Surrogate-model predictions

Calculations on the Ce(001)–MnP-type PdSi(111) interface with surrogate r²SCAN+rVV10 (remark: this method has passed no lab check, and failed one on pairs that react) yield an ideal work of separation (W_sep) of 3.02 J m-2.

With surrogate r²SCAN+rVV10, we obtain for a tetragonal SrMoO4(001)/rock-salt HoN(100) stack a separation work of 0.77 J m-2.

With surrogate r²SCAN+rVV10, we obtain for a trigonal Sc2C(10-10)/fcc Pt(110) stack a separation work of 4.97 J m-2.

Calculations on C2/m TaAs2(20-1) on P63/mmc InSe(0001) with surrogate r²SCAN+rVV10 (remark: this method failed a lab check: work of separation) yield a separation work of 0.29 J m-2.

Calculations on a cubic ZrN(100)/cubic SrTiO3(110) stack with surrogate r²SCAN+rVV10 (remark: this method failed a lab check: work of separation) yield a separation work of 1.83 J m-2.

With surrogate r²SCAN+rVV10, we obtain for the RuAl(110)–GeO2(110) (rutile type) interface (remark: this method failed a lab check: a work of adhesion's change between two substrates) an ideal work of separation (W_sep) of 1.65 J m-2.

With surrogate r²SCAN+rVV10, we obtain for a bcc Mo(110)/rhombohedral AgScO2(11-20) stack (remark: this method failed a lab check: work of separation) a separation work of 2.24 J m-2.

With surrogate r²SCAN+rVV10, we obtain for a cubic ScPt(110)/chalcopyrite MgGeAs2(001) stack (remark: this method failed a lab check: work of separation) a separation work of 1.87 J m-2.

With surrogate r²SCAN+rVV10, we obtain for a cubic HoTl(100)/cubic NbC(100) stack a separation work of 2.57 J m-2.

Calculations on a monoclinic TiS3(10-1)/rhombohedral CdCl2(0001) stack with surrogate r²SCAN+rVV10 yield a separation work of 0.24 J m-2.

With surrogate r²SCAN+rVV10, we obtain for Fm-3m Cu(110) on P63/mmc Lu(0001) a separation work of 3.36 J m-2.

Calculations on a cubic YPd3(100)/cubic ErSb(100) stack with surrogate r²SCAN+rVV10 yield a separation work of 2.45 J m-2.

Calculations on a cubic Ar(100)/fergusonite GdNbO4(110) stack with surrogate r²SCAN+rVV10 yield a separation work of 0.16 J m-2.

Calculations on Fm-3m Ni(111) on R-3m KYS2(10-14) with surrogate r²SCAN+rVV10 (remark: this method failed a lab check: work of separation) yield a separation work of 1.26 J m-2.

With surrogate r²SCAN+rVV10, we obtain for a cubic FeRh(110)/orthorhombic ThSe2(001) stack (remark: this method failed a lab check: work of separation) a separation work of 1.72 J m-2.

With surrogate r²SCAN+rVV10, we obtain for a trigonal CaZn2As2(10-11)/cubic CoAl2O4(100) stack a separation work of 1.44 J m-2.

With surrogate r²SCAN+rVV10, we obtain for the Sc(0001)–TiO2(101) (rutile type) interface (remark: this method failed a lab check: a work of adhesion's change between two substrates) an ideal work of separation (W_sep) of 3.55 J m-2.

Calculations on a zinc-blende ZnTe(110)/orthorhombic CaBr2(110) stack with surrogate r²SCAN+rVV10 yield a separation work of 0.26 J m-2.

Calculations on a tetragonal CuGaSe2(101)/cubic CsAu(110) stack with surrogate r²SCAN+rVV10 yield a separation work of 0.64 J m-2.

With surrogate r²SCAN+rVV10, we obtain for a hexagonal V2AlC(0001)/hexagonal K3As(0001) stack (remark: this method failed a lab check: work of separation) a separation work of 0.94 J m-2.

Calculations on the Ir(111)–scheelite-type CaWO4(112) interface with surrogate r²SCAN+rVV10 (remark: this method failed a lab check: a work of adhesion's change between two substrates) yield an ideal work of separation (W_sep) of 0.81 J m-2.

With surrogate r²SCAN+rVV10, we obtain for a fcc Ag(100)/orthorhombic Ag2BaSnSe4(010) stack (remark: this method failed a lab check: work of separation) a separation work of 0.86 J m-2.

Calculations on a hexagonal WN(10-12)/tetragonal Ti4O5(100) stack with surrogate r²SCAN+rVV10 yield a separation work of 3.74 J m-2.

Calculations on an orthorhombic GeS(001)/monoclinic InTaO4(010) stack with surrogate r²SCAN+rVV10 yield a separation work of 0.48 J m-2.